Properties predicted by machine learning for known or invented materials:

ML-r²SCAN predicts that Y4Ru2Ga in R-3m, rhombohedral has an ε2^inter(1.25 eV) of 27.0.